Machine-learning estimates for real and hypothetical materials (not calculations):

formula, space group, theory, VB spin splitting [meV]
Ag3TaBr2F6, #4, ML-r2SCAN+SOC, 12.42
Ba3Ga2Sb4, #15, ML-r2SCAN+SOC, 0.00
RbYSiO4, #11, ML-r2SCAN+SOC, 0.00
B9H13LiIN9S3, P-1, ML-r2SCAN+SOC, 0.00
CdAgSeI, #129, ML-r2SCAN+SOC, 0.00
Na2Li2HfSe4, #21, ML-r2SCAN+SOC, 1.38
ZnGaNOF6, #62, ML-r2SCAN+SOC, 0.00
C8H8S4, #14, ML-r2SCAN+SOC, 0.00
GaSiSe3, #166, ML-r2SCAN+SOC, 0.00
C11H5Fe3S4, #1, ML-r2SCAN+SOC, 0.99
Ca2GaSbO6, #14, ML-r2SCAN+SOC, 0.00
Hf3H5NO3, P21/c, ML-r2SCAN+SOC, 0.00
Cs2GeBr5F, #107, ML-r2SCAN+SOC, 0.00
La23BiPb2S38, #31, ML-r2SCAN+SOC, 0.23
Cs3Ca2Ga9SnSb14, #1, ML-r2SCAN+SOC, 16.68
Na4Ga3BH12F4, P21, ML-r2SCAN+SOC, 0.13
BaSrAsF, R3m, ML-r2SCAN+SOC, 0.30
Bi2Cu2Ga2S3Br8, P63/m, ML-r2SCAN+SOC, 0.00
Li5Al3F14, #128, ML-r2SCAN+SOC, 0.00
Mn3ClF5, #156, ML-r2SCAN+SOC, 0.03
SrMgTe2, #166, ML-r2SCAN+SOC, 0.00
Rb2InCl4F, P4/mmm, ML-r2SCAN+SOC, 0.00
CsTl2I3, #71, ML-r2SCAN+SOC, 0.00
AcSAt, #166, ML-r2SCAN+SOC, 0.00
C8B22At6N2Zn, P21/c, ML-r2SCAN+SOC, 0.00
Cs3PO2F12, R-3m, ML-r2SCAN+SOC, 0.00
MgTa2N4, #148, ML-r2SCAN+SOC, 0.00
As3PSe6, #2, ML-r2SCAN+SOC, 0.00
C2H5CaN2O5, #4, ML-r2SCAN+SOC, 0.01
Rb2GeOS2, #12, ML-r2SCAN+SOC, 0.00
CaLa2Se4, #10, ML-r2SCAN+SOC, 0.00
BaIn2Se4, #125, ML-r2SCAN+SOC, 0.00